According to ML-DFT (r2SCAN), Mn3Co on amorphous Al2O3 with 2 O/nm² between them (remark: a learned potential made the glass; this method failed a lab check) has an effective work function (EWF) of 4.5 eV.
According to ML-r2SCAN+rVV10 with HSE06 band edges, Fm-3m BaTe(100) on P63/mmc MoSe2(0001) has a valence band offset ΔE_v (positive if lower in the substrate) of 0.6 eV.
At the ML-hybrid DFT (HSE06) level, a (001)-oriented surface of C11H21AlO6 (P-1) (from the bulk band edges) shows an ionization potential of 5.7 eV.
At the ML-HSE06+D3 level, a neutral S monovacancy in HfSeS3 (P21/m) (S-rich) shows a formation energy E_f of 0.8 eV.
At the ML-DFT (r2SCAN) level, a (110)-oriented surface of MnFeGa2 (P4/mmm) shows a WF of 4.4 eV.
At the ML-r2SCAN+rVV10 level, Po2S (P63mc) shows a hole effective mass of 0.4 m0.
At the ML-r2SCAN+rVV10 level, Mo (110) in contact with TaN (001) (rock salt type) (remark: this method failed a lab check) shows a work of separation W_sep of 3.8 J/m2.
According to ML-DFT (r2SCAN), a (010)-oriented surface of LaBaAl2 (Pbcm) has a WF of 2.2 eV.
At the ML-DFT (PBEsol) level, Hf4Zr5 (I4/mmm) shows a formation energy from the elements of 0.1 eV atom⁻¹.
According to ML-hybrid DFT (HSE06), ZnBe2O3 (Pnma) has a predicted E_g of 5.5 eV.
At the ML-r2SCAN+rVV10 level, a-Ti16.6P9.7Ba8.3O65.5 (remark: a learned potential made the glass) shows a formation energy per atom (E_form) of -3.1 eV atom⁻¹.
At the ML-r2SCAN+rVV10 level, a-Si35.1Ca2.2O43.3N19.4 (remark: a learned potential made the glass) shows a density of 2.6 g/cm^3.
At the ML-DFT (r2SCAN) level, Li2Sm4OsRuO12 (P6322) shows a hole effective mass of 9 m0.
According to ML-r2SCAN on a learned potential's paths, Pt interstitial migration in Hf4SnGeB4Pt10 (P1) (path: the easiest) has a barrier height for migration of 0.8 eV.
At the ML-r2SCAN+rVV10 with HSE06 band edges level, Pm-3m Pd3Sn(111) on R-3m SrCN2(01-12) (remark: this method failed a lab check) shows an E_c − E_F at the interface of 2.5 eV.
According to ML-r2SCAN+rVV10, amorphous germanium-arsenic-tellurium (22 at.% Ge, 18 at.% As and 60 at.% Te) (remark: a learned potential made the glass) has a density of 5.3 g/cm^3.
According to ML-DFT (r2SCAN), BaMgRuAs2 (I-4m2) has a formation energy from the elements of -0.8 eV atom⁻¹.
According to ML-r2SCAN+rVV10, Zn (10-10)/1L SnS has an unrelaxed separation energy per unit area of 0.5 J/m2.
At the ML-r2SCAN+rVV10 level, a-Al23.9Si9.3Hf4.1O62.7 (remark: a learned potential made the glass) shows a density of 3.8 g/cm^3.
According to ML-DFT (r2SCAN), La(CN2)Br (C2) has an effective mass of electrons of 2.6 m0.
At the ML-DFT (PBEsol) level, BaCr6PtN4 (P-62c) shows an electron-phonon resistivity at 300 K of 71 μΩ·cm.
At the ML-DFT (PBEsol) level, a (010)-oriented surface of NbAl (Cmcm) shows a WF of 4.5 eV.
According to ML-DFT (r2SCAN), Rh2Ir8Ti (C2/m) has a predicted E_g of 0.0 eV.
According to ML-DFT (r2SCAN), Ta3Mn2VGa2Mo2 (P6/mmm) has a predicted E_g of 0.0 eV.
At the ML-PBEsol+U level, FeZrF7 (P21) shows a static ε_r of 11.
According to ML-r2SCAN+rVV10, Fm-3m Ar(111) on Cm ScAl3N4(010) [wurtzite (11-20)] (remark: this method failed a lab check) has a work of separation W_sep of 0.2 J/m2.
According to an ML model of the study of adsorption in HSE06+D4 (starting from r2SCAN's structures), a (100)-oriented surface of cubic BaVO3 has a HSE06+D4 adsorption energy of fluorine of -1.3 eV.
According to ML-r2SCAN+U, V2Mo3O14 (P21/c) has a B_0 of 39 GPa.
According to ML-DFT (r2SCAN), Ni with Ir in solid solution (750 K) has a grain-boundary segregation free energy ΔG_seg of -0.2 eV.
At the ML-r2SCAN+rVV10 level, Sr2Si4Te3Se7 (Cc) shows an isotopically pure average lattice thermal conductivity at 300 K (r2SCAN, BTE) of 0.31 W/mK.
According to ML-DFT (r2SCAN), an amorphous SiO2–HfO2 dielectric stack incorporating a layer of Ag–Lu–O with cation fractions of 75% Ag and 25% Lu (remark: a learned potential made the glass; this method failed a lab check; the HfO2 is largely crystalline) has a V_t shift of -0.87 V.
At the ML-r2SCAN+rVV10 with HSE06 band edges level, 4H SiC (11-20)/CuGaSe2 (110) shows a valence band offset ΔE_v (positive if lower in the substrate) of -0.8 eV.